Approximate values: calculated results with some random noise added.

Within the approximate HSE06 approximation, the pair binding energy (Fermi level at the valence band maximum, > 0 is attractive) for antisite Si on the Hf sublattice next to antisite Si on the Hf sublattice in zircon-type HfSiO4 (remark: Si_Hf–Si_Hf(+4) may not be converged; the host may rearrange around Si_Hf(+2)) takes the value about 1.4 eV.
The approximate LDA (VASP, on a learned potential's structure, mesh ang: 32) segregation energy normalised per defect for a Σ3(111) molybdenum grain boundary modeled in a 2-fold supercell with an interstitial carbon impurity at site 1 is about -2.20 eV.
For the 3D migration energy barrier Em of Cu migration by the vacancy mechanism in ZnTe (F-43m, zinc-blende, on Zn's site, paired with a vacancy of Zn, charge -2, unpaired electrons: 1) (remark: At the lowest form or the saddle a carrier is only weakly bound, and spreads over much of the supercell), approximate r2SCAN yields about 1.18 eV.
With exchange and correlation described by approximate HSE06, the pair binding energy (Fermi level at the valence band maximum, > 0 is attractive) for a substitutional N impurity at the O site next to a substitutional Si impurity at the Ga site in InGaZnO4 (P2/m, monoclinic, ordered alloy) (remark: N_O(+5) may not be converged) is about -3.03 eV.
Turning to Mg on Al's site next to a vacancy of Al in wurtzite AlN (P63mc) (remark: Mg_Al–v_Al(-4) may not be converged; Mg_Al–v_Al can rearrange into a lower defect; v_Al can rearrange into a lower defect), the approximate HSE06 pair binding energy (Mg_Al⁻ + Va_Al³⁻ -> (Mg_Al–Va_Al)⁴⁻, > 0 is attractive) amounts to -1.4 eV.
In this work, the pair binding energy (Fermi level at the valence band maximum, > 0 is attractive) for F on O's site next to Zn on Al's site in alpha-Al2O3 (R-3c) at the approximate HSE06 level is -0.03 eV.
At the approximate r2SCAN level, the monovacancy formation energy for vacancy-assisted diffusion of substitutional W on Au sites in fcc Au is 0.2 eV.
Density functional theory with approximate r2SCAN puts the 3D migration energy barrier Em for W interstitial migration in bixbyite Y2O3 (charge state +6) (remark: In r2SCAN a form with the displaced host atom further from the guest, or the host further rearranged, lies up to 0.9 eV below the lowest compact form) at 2.07 eV.
Going by approximate HSE06, the transition level ε(0/-) measured from the VBM for Ti on Hf's site next to a vacancy of Hf in monoclinic HfO2 (P21/c) (remark: the host may rearrange around Ti_Hf–v_Hf(0); the host may rearrange around Ti_Hf–v_Hf(-1); Ti_Hf–v_Hf can rearrange into a lower defect) should be about 1.62 eV.
If approximate r2SCAN is used for a film of Ir3Ta on a-SiO2 (remark: a learned potential made the glass), the resulting unrelaxed work of separation is 0.8 J/m^2.
The unrelaxed work of separation W_sep for a titanium(11-20) contact to ML zirconium trisulfide (remark: the sheet didn't stay whole), according to approximate r2SCAN+rVV10, is about 6.4 J/m^2.
For reference, the approximate HSE06 metastable transition level ε(-/2-) measured from the VBM for a substitutional Zr impurity at the In site next to a vacant In site in bixbyite In2O3 is 1.4 eV.
When vacancy-assisted diffusion of substitutional In on Rh sites in fcc Rh is treated with approximate r2SCAN, the highest solute-jump saddle-point energy Esp is 1.00 eV.
